Neural-network predictions (not first-principles results)

- La$_{6}$ThAl$_{2}$In$_{4}$Ag$_{8}$Ge$_{9}$ [Pm]: ML-r2SCAN elastic constant C$_{66}$ 44.6 GPa
- ScNiGa$_{5}$ intermetallic [P4/mmm]: ML-r2SCAN elastic constant C$_{66}$ 35.5 GPa
- nickel aluminum phosphide (Ni$_{9}$Al$_{2}$P) [P4/mmm]: ML-r2SCAN elastic constant C$_{66}$ 139.9 GPa
- Hf$_{2}$In$_{5}$ intermetallic [P4/mbm]: ML-r2SCAN elastic constant C$_{66}$ 49.2 GPa
- Zr$_{3}$EuIn intermetallic [Cmcm]: ML-r2SCAN elastic constant C$_{66}$ 41.1 GPa
- Si$_{3}$Hf$_{2}$TiN$_{6}$ [C2/m]: ML-r2SCAN elastic constant C$_{66}$ 126.5 GPa
- CuAsS [Pnma]: ML-r2SCAN elastic constant C$_{66}$ 22.6 GPa
- Nb$_{7}$Fe$_{10}$Co$_{6}$Cu$_{2}$ intermetallic [I$\bar{4}$2m]: ML-r2SCAN elastic constant C$_{66}$ 79.4 GPa
- potassium lithium aluminum arsenide (K$_{2}$LiAlAs$_{2}$) [Ibam]: ML-r2SCAN+rVV10 elastic constant C$_{66}$ 16.0 GPa
- SrRhAt$_{2}$ [Cmcm]: ML-r2SCAN elastic constant C$_{66}$ 8.9 GPa
- Y$_{4}$Ti$_{2}$VNi$_{4}$As$_{5}$ [Imm2]: ML-r2SCAN elastic constant C$_{66}$ 76.7 GPa
- Yb$_{2}$Ga intermetallic [Pnma]: ML-r2SCAN elastic constant C$_{66}$ 27.6 GPa
- potassium neptunium oxide (K$_{5}$NpO$_{6}$) [C2/m]: ML-r2SCAN elastic constant C$_{66}$ 24.7 GPa
- HfInPdZn intermetallic [I$\bar{4}$m2]: ML-r2SCAN elastic constant C$_{66}$ 58.8 GPa
- Li2C2N8·2H2O [P-1]: ML-r2SCAN+rVV10 elastic constant C$_{66}$ 15.3 GPa
- Y3Ni4Ga2 [C2/m]: ML-r2SCAN elastic constant C$_{66}$ 38.2 GPa
- CrPt$_{6}$Ga intermetallic [P4/mmm]: ML-r2SCAN elastic constant C$_{66}$ 103.1 GPa
- Ba6Cr2Sb3As10Au12 [P-4m2]: ML-r2SCAN elastic constant C$_{66}$ 25.3 GPa
- Ca6AsP3 [P21/c]: ML-r2SCAN+rVV10 elastic constant C$_{66}$ 24.1 GPa
- titanium chromium boride (TiCr$_{2}$B$_{4}$) [Pmm2]: ML-r2SCAN elastic constant C$_{66}$ 253.7 GPa
- SrMg$_{3}$La$_{2}$Sb$_{2}$O$_{12}$ [P1]: ML-r2SCAN elastic constant C$_{66}$ 87.0 GPa
- Sc$_{2}$MgNi$_{3}$Ga$_{3}$ intermetallic [Amm2]: ML-r2SCAN elastic constant C$_{66}$ 73.5 GPa
- Sr$_{12}$CaZn$_{7}$Sn$_{6}$ intermetallic [I$\bar{4}$2m]: ML-r2SCAN elastic constant C$_{66}$ 25.3 GPa
- Li$_{3}$Mn$_{5}$B$_{6}$O$_{18}$ [P2$_{1}$/c]: ML-r2SCAN+U elastic constant C$_{66}$ 55.5 GPa
- GaIrAuMn intermetallic [Pmmm]: ML-r2SCAN elastic constant C$_{66}$ 77.6 GPa
- BaAu$_{2}$ZnSe$_{3}$S [P1]: ML-r2SCAN+rVV10 elastic constant C$_{66}$ 16.5 GPa
- Sr$_{2}$Ge$_{4}$AgSi$_{3}$ [P$\bar{4}$m2]: ML-r2SCAN elastic constant C$_{66}$ 25.3 GPa
- hafnium copper nitride (Hf$_{3}$CuN$_{3}$) [P4/mmm]: ML-r2SCAN elastic constant C$_{66}$ 176.5 GPa
- Cs$_{7}$BaSrFe$_{6}$O$_{16}$ [C2/m]: ML-r2SCAN+U elastic constant C$_{66}$ 20.4 GPa
- YTeO$_{3}$(NO$_{3}$) [Cmce]: ML-r2SCAN+rVV10 elastic constant C$_{66}$ 15.8 GPa
- FrTeS [Pnma]: ML-r2SCAN elastic constant C$_{66}$ 7.1 GPa
- niobium hafnium nitride (NbHf$_{4}$N$_{5}$) [I4/mmm]: ML-r2SCAN elastic constant C$_{66}$ 202.1 GPa